Approximate values from a learned model for known or invented materials.

[ML-r2SCAN] Mn6InFeN6 (P63/mmc): μ_0M_s = 0.00 T